Approximate values from a learned model for real and hypothetical materials:

crystal, space group, theory, estimated energy band gap [eV]
BiGeBO5, P3121, an ML model of an optimally tuned hybrid with spin-orbit coupling, 5.36
orthorhombic Cu5AuGa, Cmmm, ML-hybrid DFT (HSE06), 0.00